Approximate values from a learned model for known or invented materials (not simulated directly):

Within ML-r2SCAN+rVV10, melt-quenched amorphous In–Sn–Al–Ge–O (18.9 at.% In, 8.7 at.% Sn, 7.5 at.% Al, 2.6 at.% Ge and 62.3 at.% O) (remark: a learned potential made the glass) is found to have a density of 6.05 g/cm³.
Within ML-r2SCAN+rVV10, amorphous In44Ca32Co24 oxide (remark: a learned potential made the glass) is found to have a density of 5.35 g/cm³.